Ge<sub>5</sub>Mn<sub>3</sub> in I4/mmm, No. 139, neutral manganese vacancy, in the manganese-rich limit by ML-r2SCAN => formation energy 0.79 eV
Rb<sub>4</sub>S<sub>4</sub>Si in P4<sub>2</sub>/nmc, No. 137, neutral sulfur vacancy, in the sulfur-rich limit by ML-r2SCAN+rVV10 => formation energy 3.52 eV
Al<sub>7</sub>Ir<sub>4</sub>Mg<sub>3</sub> in C2/m, No. 12, neutral aluminum vacancy, in the aluminum-rich limit by ML-r2SCAN => formation energy 1.73 eV
SbSeSi in P2<sub>1</sub>3, No. 198, neutral selenium vacancy, in the selenium-rich limit by ML-r2SCAN => formation energy 1.77 eV
Cu<sub>2</sub>HgS<sub>3</sub>SiTe in Cm, No. 8, neutral tellurium vacancy, in the tellurium-rich limit by ML-r2SCAN => formation energy 1.27 eV
PtTe2 in P-3m1, neutral Pt vacancy, Pt-rich by ML-r2SCAN+rVV10 => formation energy 2.42 eV
CuAl2Si2O7F2 in Pnma, neutral O vacancy, O-rich by ML-r2SCAN => formation energy 5.30 eV
NiRh2Pt9 in Pmmn, neutral Ni vacancy, Ni-rich by ML-r2SCAN => formation energy 0.87 eV